Estimated by a model fitted to DFT

When the Fe-vacancy pair (Feᵢ–V_Ti) in rutile TiO₂ is calculated with ML-estimated hybrid DFT (HSE06) (remark: shallow levels aren't counted), the charge-state transition level (+3/+2) under the CBM is 2.65 eV.
When the F-Y pair (Fᵢ–Y_Ga) in ZnGaInO₄ (space group P2/m) (ordered alloy structure) is calculated with ML-predicted hybrid DFT (HSE06), the E_b (isolated defects minus complex) for E_F at midgap is 0.66 eV.